# ML estimates for real and hypothetical materials (not calculations)

When Ba2Cu5Sb3 [Ibam] is calculated with ML-r2SCAN+rVV10, the formation enthalpy is -0.44 eV/atom.
We ran ML-r²SCAN on Ge8Pd2Rh [P-1] and found that its formation enthalpy is -0.12 eV/atom.